crystal, symmetry, functional, small-sphere absorption in water over the 700–1350 nm range [μm²/μm³]
tetragonal La₇AlInCuNi, P4̄m2, ML-r2SCAN, 4.3
orthorhombic La₃Ir₂Pd₂Ge₄ (lanthanum iridium palladium germanide), Immm, ML-r2SCAN, 6.9